Machine-learning estimates, not calculations

According to estimated HSE06, a Be-for-Cd substitution paired with a Ti-for-Cd substitution in cubic CdTe (remark: shallow levels aren't counted) has a transition level ε(0/+) measured from the VBM of 0.86 eV.

At the estimated HSE06 level, a Ge-for-In substitution paired with a Li-for-Ga substitution in ZnGaInO4 (space group P2/m) (ordered arrangement of the alloy atoms) (remark: shallow levels aren't counted) shows a transition level ε(0/+) measured from the VBM of 0.5 eV.

At the ML-predicted HSE06 level, a Be-for-Ti substitution paired with a Zn-for-Ti substitution in rutile TiO2 (space group P42/mnm) (remark: shallow levels aren't counted) shows a transition level ε(-/0) measured from the VBM of 0.72 eV.

According to estimated HSE06, a Te-for-O substitution paired with Cu at an interstitial site in MgO (space group Fm-3m) (remark: shallow levels aren't counted) has a transition level ε(4+/5+) measured from the VBM of 0.04 eV.

At the ML-HSE06 level, a Hf-for-Al substitution paired with a Sn-for-Al substitution in sapphire (Al2O3) (remark: shallow levels aren't counted) shows a transition level ε(-/0) measured from the VBM of 7.08 eV.

At the surrogate HSE06 level, a F-for-O substitution paired with Cu at an interstitial site in cubic Y2O3 (space group Ia-3) (remark: shallow levels aren't counted) shows a transition level ε(2+/3+) measured from the VBM of 1.74 eV.

According to estimated HSE06, In on Zr's site next to interstitial Na in monoclinic ZrO2 (space group P21/c) (remark: shallow levels aren't counted) has a transition level ε(2-/0) measured from the VBM of 5.19 eV.

At the ML-estimated HSE06 level, an Ag-for-B substitution paired with a Fe-for-B substitution in hexagonal BN (remark: shallow levels aren't counted) shows a transition level ε(-/0) measured from the VBM of 1.91 eV.

According to estimated HSE06, an O-for-P substitution paired with an Y-for-In substitution in cubic InP (space group F-43m) (remark: shallow levels aren't counted) has a transition level ε(0/+) measured from the VBM of 1.11 eV.

According to surrogate HSE06, a Mo-for-W substitution paired with a Zn-for-W substitution in 2H-WS2 (space group P63/mmc) (remark: shallow levels aren't counted) has a transition level ε(3-/2-) measured from the VBM of 1.13 eV.

According to estimated HSE06, Cl on O's site next to a vacancy of O in cubic Sc2O3 (space group Ia-3) (remark: shallow levels aren't counted) has a transition level ε(2+/3+) measured from the VBM of 3.46 eV.

According to surrogate HSE06, a Sc-for-Al substitution paired with a Sn-for-Al substitution in wurtzite AlN (remark: shallow levels aren't counted) has a transition level ε(-/+) measured from the VBM of 4.36 eV.

At the ML-predicted HSE06 level, a Be-for-Si substitution paired with a Zr-for-Si substitution in HfSiO4 (space group I41/amd) (remark: shallow levels aren't counted) shows a transition level ε(2-/-) measured from the VBM of 1.77 eV.

According to ML-estimated HSE06, a Ca-for-Si substitution paired with a P-for-Si substitution in beta-Si3N4 (remark: shallow levels aren't counted) has a transition level ε(0/+) measured from the VBM of 0.77 eV.

According to ML-estimated HSE06, a N-for-O substitution paired with a S-for-O substitution in cuprite Cu2O (remark: shallow levels aren't counted) has a transition level ε(0/+) measured from the VBM of 0.4 eV.

At the ML-HSE06 level, a Ca-for-Ga substitution paired with a La-for-Ga substitution in hexagonal GaN (remark: shallow levels aren't counted) shows a transition level ε(0/+) measured from the VBM of 0.22 eV.